Output of a DFT surrogate for possibly hypothetical materials (not first-principles results).

KTaO3/BaGeO3, coherently strained to (001)-oriented BiAlO3 by an ML model of a dielectric-dependent hybrid with spin–orbit coupling (remark: this method failed a lab check) → conduction band step from KTaO3 to BaGeO3 -1.61 eV
amorphous Si69B20Ta6W5 by ML-r2SCAN meta-GGA (remark: a learned potential made the glass; the modulus is about 15% above a fully relaxed glass's) → modulus of elasticity in tension 116 GPa
cubic MnBaF6 (Fm-3m, no. 225) by ML-r2SCAN+U → estimated band gap Eg 4.15 eV
trigonal Hg9In2Na2As4O20 (P31c, no. 159) by ML-HSE06 hybrid DFT → heat of formation -0.98 eV atom⁻¹
amorphous Si86Al10Ta4 oxide by ML-r2SCAN meta-GGA (remark: a learned potential made the glass) → estimated band gap including tail states 4.54 eV
Pnma BaCl2(001) on R-3m Sr3P2O8(01-12), fit 2 by ML-r2SCAN+rVV10 with HSE06 band edges → valence band step from Sr3P2O8 to BaCl2 0.13 eV
orthorhombic GeSO4 (Pnma, no. 62), (0 0 1)-oriented surface, from the bulk band edges by ML-HSE06 hybrid DFT → ionisation energy 8.43 eV
single-layer WS2–amorphous Hf0.8Ba0.2O1.8 interface by ML-r2SCAN with hybrid band edges (remark: a learned potential made the glass; this method failed a lab check) → ΔEc (barrier for electrons) 2.70 eV